rhombohedral Hf5CN4 (space group R-3m) by ML-DFT (r2SCAN) => mean linear thermal expansion at 300 K 7 ppm/K
rhombohedral BiFeO3(0001) slab (space group R3c) by ML-r2SCAN+U => surface energy 1.0 J/m²